| Crystal | Symmetry | Case | Functional | Remark | Result |
|---|---|---|---|---|---|
| Mo | Im-3m | dilute Y solute | ML-r²SCAN | - | solution energy referenced to the solute's elemental chemical potential 1.68 eV |
| amorphous Si77W23 oxide | - | - | ML-r²SCAN | a learned potential made the glass | static relative permittivity ε$_r$ 4.92 |